Properties predicted by machine learning for real and hypothetical materials (not simulated directly).

At the ML-DFT-r2SCAN level, a-InSbTeSe (atomic ratio In:Sb:Te:Se = 13:22:20:45) (remark: a learned potential made the glass) shows a DC dielectric constant of 29.6. At the ML-DFT-HSE06 level, a-La–Si–Sc–O–N (20.7 at.% La, 11.1 at.% Si, 8 at.% Sc, 50 at.% O and 10.2 at.% N) (remark: a learned potential made the glass) shows a predicted band gap (tail states included) of 4.22 eV. According to ML-DFT-r2SCAN, the (10-14) face of Ge1 Mg1 Zn1 (P63/mmc) has a γ_surf of 0.61 J/m2. According to ML-DFT-r2SCAN, Ga2 Ge1 S1 (P3212) (remark: without LO-TO splitting) has an ω_max(Γ) of 317 1/cm.